Machine-learning estimates, not calculations

sapphire (Al2O3), In-for-Al substitution adjacent to a Fe-for-Al substitution (In_Al–Fe_Al) by surrogate HSE06 → binding energy (positive if they attract) (between neutral defects) 0.07 eV
monoclinic HfO2 (P21/c), P on O's site next to interstitial Cu by ML-HSE06 (remark: shallow levels aren't counted) → transition level above valence band (0/-2) 5.07 eV